amorphous In72Sn15Ga13 oxide / ML-r2SCAN+rVV10 (remark: a learned potential made the glass) / energy of formation -1.80 eV/atom